Machine-learning estimates, not calculations

YPt2(110) (Fd-3m) deposited on GdAlO3(100) (Pnma)
functional: ML-r2SCAN+rVV10
remark: this method failed a lab check: work of separation
work of separation W_sep: 2.03 J m⁻²

TmMg(100) (Pm-3m) deposited on DyH2(110) (Fm-3m)
functional: ML-r2SCAN+rVV10
work of separation W_sep: 1.6 J m⁻²

IrSi(101) (Pnma) deposited on CrSi2(10-10) (P6222)
functional: ML-r2SCAN+rVV10
remark: this method failed a lab check: work of separation
work of separation W_sep: 3.38 J m⁻²

TaO2(110) (P42/mnm) deposited on TaTe2(20-1) (C2/m)
functional: ML-r2SCAN+rVV10
work of separation W_sep: 0.57 J m⁻²